Learned estimates of DFT results (not first-principles results)

orthorhombic Sr3Ge (space group Pnma), (230) facet
functional: ML-r2SCAN
surface formation energy: 0.49 J/m2

tetragonal KMg2InS4 (space group I-42m), (101) facet
functional: ML-r2SCAN+rVV10
surface formation energy: 0.64 J/m2